| formula | method | remark | result |
|---|---|---|---|
| PtO2 (100) on top of Sc2S3 (001) | ML-r2SCAN+rVV10 with HSE06 band edges | - | VBO (PtO2 relative to Sc2S3) -0.47 eV |
| SnF3 (100) on top of TiO2 (100) (P42/mnm) | ML-r2SCAN+rVV10 with HSE06 band edges | - | VBO (SnF3 relative to TiO2) 0.34 eV |
| Bi2Te2Se (0001) on top of CdF2 (111) | ML-r2SCAN+rVV10 with HSE06 band edges | - | VBO (Bi2Te2Se relative to CdF2) 3.81 eV |
| CaMg2As2 (10-11) on top of LaSF (001) | ML-r2SCAN+rVV10 with HSE06 band edges | - | VBO (CaMg2As2 relative to LaSF) 2.25 eV |
| BeAl2O4 (101) on top of AlInN2 (100) [wurtzite (11-20)] | ML-r2SCAN+rVV10 with HSE06 band edges | - | VBO (BeAl2O4 relative to AlInN2) -2.08 eV |
| Ba2SnO4 (001) on top of ScAlN2 (010) [wurtzite (10-10)] | ML-r2SCAN+rVV10 with HSE06 band edges | - | VBO (Ba2SnO4 relative to ScAlN2) -1.97 eV |
| Fm-3m PbSe(111) on I-42d CuBSe2(101), fit 2 | ML-r2SCAN+rVV10 with HSE06 band edges | - | VBO (PbSe relative to CuBSe2) 0.38 eV |
| PtO2 (110) on top of Na3OCl (110), lattice match 2 | ML-r2SCAN+rVV10 with HSE06 band edges | - | VBO (PtO2 relative to Na3OCl) -0.22 eV |
| Bi4Ge3O12 (100) on top of Na2PtO2 (010) | ML-r2SCAN+rVV10 with HSE06 band edges | - | VBO (Bi4Ge3O12 relative to Na2PtO2) -2.10 eV |
| PrN (100) on top of GdInO3 (10-10) | ML-r2SCAN+rVV10 with HSE06 band edges | 4f levels left out | VBO (PrN relative to GdInO3) 2.55 eV |
| PbZrO3 (001) on top of SnTe (100) | ML-r2SCAN+rVV10 with HSE06 band edges | - | VBO (PbZrO3 relative to SnTe) -2.85 eV |
| Ba2SnO4 (001) on top of CoS2 (100) | ML-r2SCAN+rVV10 with HSE06 band edges | - | VBO (Ba2SnO4 relative to CoS2) 0.04 eV |